Estimates, from a fitted model

Inset: Ni₀.₈₂Pd₀.₁₈; ML-estimated elastic constant C11 = 248 GPa.

Here we consider Se₀.₁₂Ru₀.₈₈Ga, which has an ML-estimated elastic constant C11 of 250 gigapascals.